Estimated by a model fitted to DFT

formula; theory; remark; work of separation [J/m²]
Fm-3m YSb(100) on P63/mcm Y5Ge3(10-10); ML-r2SCAN+rVV10; -; 1.5
α-Ta (110)/monoclinic CaGa₄O₇ (110); ML-r2SCAN+rVV10; this method failed a lab check: work of separation; 2.6
Re(0001) on CeO2(111) (fluorite structure); ML-r2SCAN+rVV10; this method failed a lab check: a work of adhesion's change between two substrates; 2.2
orthorhombic PdGe (011)/tetragonal Bi₂O₂Te (112); ML-r2SCAN+rVV10; this method failed a lab check: work of separation; 1.1
cubic YPt₃ (111)/tetragonal Ga₂AsP (100) [zincblende (110)]; ML-r2SCAN+rVV10; this method failed a lab check: work of separation; 2
ZrSi2-type HfGe₂ (010)/cubic ZrMo₂ (110); ML-r2SCAN+rVV10; -; 3.9
hexagonal Ti₂InN (0001)/anti-ThCr2Si2-type La₂BiO₂ (103); ML-r2SCAN+rVV10; -; 2.4
orthorhombic Co₂Si (101)/fcc Rh (111); ML-r2SCAN+rVV10; -; 5.1
orthorhombic Pt₂Ge₃ (100)/orthorhombic W₂C (111); ML-r2SCAN+rVV10; -; 3.9
L21 Co₂MnAl (100)/PbFCl-type LaSF (101); ML-r2SCAN+rVV10; this method failed a lab check: work of separation; 1.8
cubic V₃Ge (110)/rhombohedral Y₂C (0001); ML-r2SCAN+rVV10; -; 2.6
I4/mmm In(001) on Fm-3m Na2S(111); ML-r2SCAN+rVV10; this method failed a lab check: work of separation; 0.4